Values estimated by a neural network

- Mn2Ni4Ca [I4/mmm]: ML-r2SCAN meta-GGA estimated band gap 0.00 eV
- CrInNa2F8 [Cmmm]: ML-r2SCAN+U estimated band gap 3.57 eV
- Ga2Ba2KF11 [I4/mmm]: ML-r2SCAN meta-GGA estimated band gap 7.27 eV
- ZrSi26C27 [F-43m]: ML-r2SCAN meta-GGA estimated band gap 1.69 eV
- CuSr2F6 [I4_1/a]: ML-r2SCAN meta-GGA estimated band gap 1.71 eV
- Ga2Mn2Ge [Fmm2]: ML-r2SCAN meta-GGA estimated band gap 0.00 eV
- ScPb [C2/m]: ML-BEEF-vdW estimated band gap 0.00 eV
- Bi3Au4Pd2 [C2/m]: ML-r2SCAN meta-GGA estimated band gap 0.00 eV
- Ga2ZnIr8Ta9Si7 [P3m1]: ML-r2SCAN meta-GGA estimated band gap 0.00 eV
- Sc30Si19 [P-31m]: ML-r2SCAN meta-GGA estimated band gap 0.00 eV
- IrRh5Ca8 [I-4]: ML-r2SCAN meta-GGA estimated band gap 0.00 eV
- C24H24MnN6O8S2 [P-1]: ML-r2SCAN+rVV10 estimated band gap 1.36 eV
- Be2LaSbO6 [I-42d]: ML-r2SCAN meta-GGA estimated band gap 4.30 eV
- CuPd4Ag4 [R-3m]: ML-r2SCAN meta-GGA estimated band gap 0.00 eV
- NF3 [R3m]: ML-rev-vdW-DF2 estimated band gap 6.49 eV
- Pd2ZrP2 [I4/mmm]: ML-r2SCAN meta-GGA estimated band gap 0.00 eV
- In2Pd3Sc [P-3m1]: ML-r2SCAN meta-GGA estimated band gap 0.00 eV
- Mo2Si3 [I4/mmm]: ML-r2SCAN meta-GGA estimated band gap 0.00 eV
- Co2AsP3 [P21]: ML-r2SCAN meta-GGA estimated band gap 0.09 eV
- Pt3Rh2Ta [Fddd]: ML-r2SCAN meta-GGA estimated band gap 0.00 eV
- MoCr5Sc4O24 [Cmm2]: ML-r2SCAN+rVV10 estimated band gap 2.19 eV
- Sn6Pt5Mg4 [R3m]: ML-r2SCAN meta-GGA estimated band gap 0.00 eV
- RbKHf4Sb4ON [P4/mmm]: ML-r2SCAN meta-GGA estimated band gap 0.00 eV
- Mn2PtSb6 [C2/m]: ML-r2SCAN meta-GGA estimated band gap 0.00 eV